Crystal & Symmetry & Theory & Product of resistivity and electron mean free path along the most favourable axis [×10⁻¹⁶ Ω m²] \\
\hline
tetragonal TiV$_{2}$Li$_{9}$ & #123 & ML-DFT-r2SCAN & 24.6 \\
Ti5Co4Pt & P4/mmm & ML-DFT-r2SCAN & 10.8 \\
Ta4Mn4Al13 & R-3m & ML-DFT-r2SCAN & 28.8 \\
rhombohedral Y$_{8}$Sn$_{3}$BiTe$_{4}$ & #166 & ML-r2SCAN+rVV10 & 42.9 \\